| Crystal | Space group | Case | Theory | Remark | Ionization potential [eV] |
|---|---|---|---|---|---|
| monoclinic Ca3MoN4 | C2, no. 5 | (100) surface | ML-r²SCAN | - | 3.1 |
| As2OTe2 | P4/nmm | (100) surface | ML-r²SCAN+rVV10 | - | 4.8 |
| rhombohedral NiO3Ra | R-3m, no. 166 | (21-31) surface | ML-r²SCAN | - | 4.2 |
| orthorhombic GaO3Sb | Pnma, no. 62 | (111) surface | ML-r²SCAN | - | 5.8 |
| orthorhombic Cs3O4Rh2 | Cmcm, no. 63 | (100) surface | ML-r²SCAN | - | 1.5 |
| NaGeSiN3 | P21 | (001) surface | ML-r²SCAN+rVV10 | - | 5.1 |
| triclinic B2Ge2O8Zn | P-1, no. 2 | (1-10) surface | ML-r²SCAN+rVV10 | - | 7.6 |
| rhombohedral In5La9S21 | R3, no. 146 | (0001) surface | ML-r²SCAN+rVV10 | - | 5.6 |
| orthorhombic N8Ti3Zr3 | Amm2, no. 38 | (100) surface | ML-r²SCAN+D4 | - | 5.2 |
| Li2Ca2NdYF12 | P3 | (0001) surface | ML-r²SCAN | 4f levels left out | 8.6 |
| triclinic CHfO3 | P1, no. 1 | (1-11) surface | ML-r²SCAN+rVV10 | - | 6.2 |
| tetragonal Ba3Ga2O6 | I4/mmm, no. 139 | (101) surface | ML-r²SCAN | - | 4.4 |
| tetragonal CdS4SnTl2 | I-42m, no. 121 | (112) surface | ML-r²SCAN | - | 5.5 |
| Ca2NbO3As | Pnma | (010) surface | ML-r²SCAN+rVV10 | - | 4.0 |
| Mg6Mn6Zn2Cd2Se15 | P1 | (011) surface | ML-r²SCAN+rVV10 | - | 5.8 |
| CsAl2Br6F | Pa-3 | (210) surface | ML-r²SCAN | - | 7.3 |
| rhombohedral Ge3SrTe4 | R3m, no. 160 | (01-15) surface | ML-r²SCAN | - | 4.6 |
| monoclinic IrSSi | P2_1/c, no. 14 | (21-1) surface | ML-r²SCAN+rVV10 | - | 5.4 |
| monoclinic BaTe3 | P2_1/c, no. 14 | (10-2) surface | ML-r²SCAN+rVV10 | - | 4.6 |
| orthorhombic In2S4Sn | Pnma, no. 62 | (012) surface | ML-r²SCAN | - | 5.7 |
| Ca4SnW2O12 | R-3 | (0001) surface | ML-r²SCAN | - | 5.7 |
| orthorhombic AuCs2Ge4K | Pmmn, no. 59 | (021) surface | ML-r²SCAN+rVV10 | - | 2.2 |
| tetragonal BeGa2N4Si | I-42m, no. 121 | (102) surface | ML-r²SCAN+rVV10 | - | 5.7 |
| tetragonal BeNSbTh | P4/nmm, no. 129 | (001) surface | ML-r²SCAN | - | 4.7 |
| orthorhombic Ca3N2Sb2Sr3 | I2_12_12_1, no. 24 | (001) surface | ML-r²SCAN | - | 2.3 |
| triclinic C19H15BrN2O | P-1, no. 2 | (10-2) surface | ML-r²SCAN+rVV10 | - | 5.3 |
| NiO | Fm-3m | (100) surface | ML-r²SCAN | - | 5.0 |
| CuZnAlTe3 | C222 | (001) surface | ML-r²SCAN | - | 5.1 |
| monoclinic AlCdGaS4 | C2/m, no. 12 | (100) surface | ML-r²SCAN | - | 6.6 |
| orthorhombic N2O3Zr3 | Cmcm, no. 63 | (110) surface | ML-r²SCAN+rVV10 | - | 5.6 |
| orthorhombic AsO3Rb | Pbcm, no. 57 | (120) surface | ML-r²SCAN+rVV10 | - | 6.8 |
| tetragonal Ga2MoO4 | I-42d, no. 122 | (101) surface | ML-r²SCAN | - | 4.9 |